Estimated by a model fitted to DFT

estimated r2SCAN+rVV10 predicts that HgIn (01-12) [R-3m] on top of Ba2PCl (10-14) [R-3m] (remark: this method failed a lab check: work of separation) has a work of separation of 0.95 J/m².